Machine-learning estimates for possibly hypothetical materials (not calculations)

Ca2Cd3TeO7 (P-1) was studied in ML-r2SCAN+rVV10, where its hole mass equals 1.9 m_0.

Within ML-r2SCAN meta-GGA, a (001)-oriented BaO3 surface (P-42_1m) is found to have a γ_surf of 0.5 J/m^2.

a hexagonal CdS(10-10)/Si(110) stack, fit 3 was studied in ML-r2SCAN+rVV10 with HSE06 band edges, where its valence band offset ΔEv (positive if lower in Si) equals -1.4 eV.

a HfGeO4(001)/NdSe(100) stack was studied in ML-r2SCAN+rVV10 (remark: this method failed a lab check), where its interface separation energy equals 1.5 J/m^2.

Rb7Ca5Mg8In7S27 (P-421m) was studied in ML-r2SCAN meta-GGA, where its electron effective mass m* equals 0.4 m_0.

monolayer PdSe2 on NiSi2(110) was studied in ML-r2SCAN+rVV10 with HSE06 band edges (remark: this method failed a lab check), where its n-type SBH equals 1.0 eV.

Na4Ga3Ge3S12(BH4) (P-43n) was studied in ML-r2SCAN meta-GGA (remark: without LO-TO splitting), where its top zone-centre optical mode equals 2094 cm⁻¹.

Within ML-r2SCAN meta-GGA, Sr3In4Ga2As6 (C2/c) is found to have a shear modulus of 32 GPa.

ScAuSb (P6_3/mmc) was studied in ML-HSE06 hybrid DFT, where its estimated VBM–CBM gap equals 0.0 eV.

Fm-3m TaN(100) on I41/amd CaCrO4(100) was studied in ML-r2SCAN+rVV10 with HSE06 band edges (remark: this method failed a lab check), where its n-type SBH equals 0.3 eV.

Within ML-r2SCAN meta-GGA, amorphous Si64Ta36 oxynitride with 35% N (remark: a learned potential made the glass) is found to have a formation energy of -2.2 eV/atom.

Within ML-r2SCAN+rVV10 with HSE06 band edges, Ta5Si3(211) on Y3TaO7(110) (remark: this method failed a lab check) is found to have an n-type SBH of 1.0 eV.

HfSiO4(101) with a Ti(0001) overlayer was studied in ML-r2SCAN+rVV10 with HSE06 band edges, where its n-type SBH equals 2.5 eV.

Within ML-r2SCAN, quasi-harmonic to first order, Ti2MoNi (P4/mmm) is found to have an αV/3 at 300 K (r2SCAN) of 8 10⁻⁶/K.

a BeSe(100)/ZnAl2Se4(100) stack was studied in ML-r2SCAN+rVV10 with HSE06 band edges, where its valence band offset ΔEv (positive if lower in ZnAl2Se4) equals 0.5 eV.

HfV(AsO4)3 (R3c) was studied in ML-r2SCAN meta-GGA (remark: without LO-TO splitting), where its top zone-centre optical mode equals 1072 cm⁻¹.

Within ML-r2SCAN+rVV10 with HSE06 band edges, monolayer GaTe on Os(10-10) (remark: this method failed a lab check) is found to have an n-type SBH of 0.9 eV.

Ba2FeCrO5 (P-3m1) was studied in ML-r2SCAN+U, where its ΔHf equals -2.6 eV/atom.

amorphous Ta38Sr32Hf26Se4 oxide was studied in ML-r2SCAN+rVV10 (remark: a learned potential made the glass), where its mass density equals 7.1 g/cc.

Within ML-r2SCAN+rVV10 with HSE06 band edges, Co2Si(001) on BaSb2O6(10-11) (remark: this method failed a lab check) is found to have an n-type SBH of 0.8 eV.

the Hg0.5625Zn0.4375S0.6875Te0.3125/In0.6875Al0.0625Ga0.25As0.375P0.625 interface (substrate: GaAs(001)) was studied in ML-HSE06 with spin–orbit coupling (remark: this method failed a lab check), where its valence band offset ΔEv (positive if lower in In0.6875Al0.0625Ga0.25As0.375P0.625) equals 0.0 eV.

Within ML-r2SCAN+rVV10, Mo-terminated MoC(0001) with a TiAl(101) overlayer (remark: this method failed a lab check) is found to have a work of interfacial separation per unit area of 4.4 J/m^2.

Within ML-r2SCAN+rVV10, I41/a CaMoO4(001) on P42/mnm TiO2(100) (remark: this method failed a lab check) is found to have an interface separation energy of 0.9 J/m^2.

Within ML-r2SCAN meta-GGA, a (101)-oriented MoFeNiPt surface (I-4m2) is found to have a γ_surf of 2.6 J/m^2.